Within ML-HSE06, Bi2WO6 (space group Aea2) is found to have a static ε_r of 47.5.

ordered Be2ZnTe0.75S2.25 (space group Pmn2_1) was studied in ML-r2SCAN and r2SCAN+rVV10, where its static ε_r equals 8.2.

Within ML-r²SCAN, Rb2WOCl5 (space group I4mm) is found to have a static ε_r of 6.09.

Within ML-r2SCANh, Hf7CO16 (space group I4/m) is found to have a static ε_r of 19.8.

Th8Be7ZnN16 (space group I-4m2) was studied in ML-r²SCAN, where its static ε_r equals 41.9.

Within ML-r²SCAN, Cd3NiS4 (space group P-43m) is found to have a static ε_r of 9.9.

Within ML-r²SCAN, CdSrO2 (space group R-3m) is found to have a static ε_r of 16.6.

Within ML-r²SCAN, Tl2Pt3SnS6 (space group P-3m1) is found to have a static ε_r of 16.0.